Machine-learning estimates, not calculations

ML-estimated r²SCAN+rVV10 predicts that rhombohedral SrZrN2(10-14) deposited on cubic boron arsenide (100) has an interface separation energy of 2.78 J/m².